These calculated values have been blurred a little, so none is exact.

The table lists the approximate r2SCAN segregation energy at the deepest site for Hg in Ta at 450 K as -0.2 eV.
Going by approximate r2SCAN, the segregation energy at the deepest site for Br in Ti at 750 K should be about -1.06 eV.
For Mo alloyed with H (T = 600 K), the segregation energy at the deepest site expected from approximate r2SCAN is -0.68 eV.
For Co alloyed with Y (T = 450 K), approximate r2SCAN gives the segregation energy at the deepest site as about -2.8 eV.
We report the approximate r2SCAN segregation energy at the deepest site for Au alloyed with F (T = 600 K) as -0.2 eV.
The segregation energy at the deepest site for Cr in Au at 800 K, according to approximate r2SCAN, is about -0.1 eV.
In this work, the segregation energy at the deepest site for Tc in Ni at 650 K at the approximate r2SCAN level is -0.8 eV.
Approximate r2SCAN puts the segregation energy at the deepest site for Pd alloyed with Au (T = 800 K) at about -0.2 eV.
Approximate r2SCAN puts the segregation energy at the deepest site for Al alloyed with Ag (T = 450 K) at about -0.2 eV.
The approximate r2SCAN number for the segregation energy at the deepest site of W in Al at 500 K is -0.64 eV.
The approximate r2SCAN value of the segregation energy at the deepest site for Ag alloyed with Al (T = 450 K) is about -0.25 eV.
